A fitted model's guesses for real and hypothetical materials:

N1 O1 Ti2 (100) surface (I4_1/amd, No. 141) by ML-r2SCAN → work function 2.41 eV